Estimates for ideal, clean interfaces

Ta$_2$C (01$\bar{1}$1) (P$\bar{3}$m1)/Ba$_2$ZrO$_4$ (001) (I4/mmm) by ML-r2SCAN+rVV10 (remark: this method failed a lab check: work of separation) => ideal work of separation 1.1 J m⁻²
KCl (110) (Fm$\bar{3}$m)/RbNdS$_2$ (10$\bar{1}$4) (R$\bar{3}$m) by ML-r2SCAN+rVV10 => ideal work of separation 0.4 J m⁻²
Imma BaAg2(011) on I4/m Zr5Te4(110) by ML-r2SCAN+rVV10 => ideal work of separation 0.9 J m⁻²
YGa$_2$ (10$\bar{1}$1) (P6/mmm)/SrHg (110) (Pm$\bar{3}$m) by ML-r2SCAN+rVV10 => ideal work of separation 1.6 J m⁻²
P63/mmc Os(10-11) on Fm-3m Ir(111) by ML-r2SCAN+rVV10 => ideal work of separation 6.2 J m⁻²
Fd-3m PrPt2(100) on P4/nmm LiOH(001) by ML-r2SCAN+rVV10 (remark: this method failed a lab check: work of separation) => ideal work of separation 0.9 J m⁻²
BaAg$_2$ (112) (Imma)/Y$_2$C (0001) (R$\bar{3}$m) by ML-r2SCAN+rVV10 => ideal work of separation 1.6 J m⁻²
Pd$_{16}$S$_7$ (110) (I$\bar{4}$3m)/Zr (10$\bar{1}$1) (P6$_3$/mmc) by ML-r2SCAN+rVV10 => ideal work of separation 4.4 J m⁻²
V$_3$Sb (110) (Pm$\bar{3}$n)/PtSn (10$\bar{1}$0) (P6$_3$/mmc) by ML-r2SCAN+rVV10 => ideal work of separation 3.9 J m⁻²
Cu (110) (Fm$\bar{3}$m)/WC (11$\bar{2}$0) (P$\bar{6}$m2) by ML-r2SCAN+rVV10 => ideal work of separation 3.4 J m⁻²
HfB$_2$ (10$\bar{1}$1) (P6/mmm)/Al$_4$C$_3$ (0001) (R$\bar{3}$m) by ML-r2SCAN+rVV10 (remark: this method failed a lab check: work of separation) => ideal work of separation 1.8 J m⁻²
CoGe$_2$ (110) (Cmce)/NbRu (110) (P4/mmm) by ML-r2SCAN+rVV10 => ideal work of separation 4.1 J m⁻²
SrSnO$_3$ (010) (Pnma)/ZrO$_2$ (001) (P4$_2$/nmc) by ML-r2SCAN+rVV10 => ideal work of separation 1.7 J m⁻²
PtAl (110) (P2$_1$3)/Bi$_{12}$SiO$_{20}$ (110) (I23) by ML-r2SCAN+rVV10 (remark: this method failed a lab check: work of separation) => ideal work of separation 2.2 J m⁻²
VRh$_3$ (100) (Pm$\bar{3}$m)/ZrRu (100) (Pm$\bar{3}$m) by ML-r2SCAN+rVV10 => ideal work of separation 4.8 J m⁻²
Pm-3m YMg(100) on P63/mmc Li3As(10-11) by ML-r2SCAN+rVV10 (remark: this method failed a lab check: work of separation) => ideal work of separation 1.3 J m⁻²
P-3m1 Ta2C(0001) on Pnma Ni3B(010) by ML-r2SCAN+rVV10 => ideal work of separation 5.9 J m⁻²
ScSe (100) (Fm$\bar{3}$m)/RuO$_2$ (110) (P4$_2$/mnm) by ML-r2SCAN+rVV10 => ideal work of separation 3.6 J m⁻²
BaMg$_2$Bi$_2$ (10$\bar{1}$1) (P$\bar{3}$m1)/InSbS$_3$ (001) (Pnma) by ML-r2SCAN+rVV10 => ideal work of separation 0.5 J m⁻²
Sc(0001) on B-ended TaB2(0001) (aluminium diboride structure) by ML-r2SCAN+rVV10 (remark: this method has passed no lab check, and failed one on pairs that react) => ideal work of separation 5.3 J m⁻²
interface between Cu (111) and LaInO$_3$ (100) by ML-r2SCAN+rVV10 (remark: this method failed a lab check: a work of adhesion's change between two substrates) => ideal work of separation 1.3 J m⁻²
Ag (100) (Fm$\bar{3}$m)/FeRh (110) (Pm$\bar{3}$m) by ML-r2SCAN+rVV10 => ideal work of separation 2.8 J m⁻²
In (101) (I4/mmm)/Rb$_2$PbCl$_6$ (111) (Fm$\bar{3}$m) by ML-r2SCAN+rVV10 (remark: this method failed a lab check: work of separation) => ideal work of separation 1.1 J m⁻²
Pnnm FeAs2(001) on R-3m CsICl2(01-12) by ML-r2SCAN+rVV10 => ideal work of separation 1 J m⁻²